{"formula": "Ru2RhY2", "sg": "No. 71", "xc": "ML-DFT-r2SCAN", "ω_p [eV]": 4.35}
{"formula": "MgSiN2(100) (β-NaFeO2 type) with a CuZn(110) overlayer", "xc": "ML-r²SCAN+rVV10 with HSE06 band edges", "Schottky barrier Φ_n [eV]": 3.28}
{"formula": "Ca5Ir", "sg": "Pmma", "xc": "ML-DFT-r2SCAN", "ω_p [eV]": 2.56}
{"formula": "amorphous SiO2/HfO2 with a mixed-oxide dipole layer (75% Ba, 25% Rb)", "xc": "ML-DFT-r2SCAN", "remark": "a learned potential made the glass; this method failed a lab check; the HfO2 is largely crystalline", "threshold-voltage change (ΔV_TH) [V]": -1.555}